Q: What does ML-HSE06 hybrid DFT give for the (11-1) surface of TiSnO3 (space group P21/c) (from the bulk band edges)?
A: The ionization energy is 5.82 eV.

Q: What does ML-r²SCAN+U give for Rh2O3(II)-type Ga2O3(101) (from the bulk band edges)?
A: The ionization energy is 7.95 eV.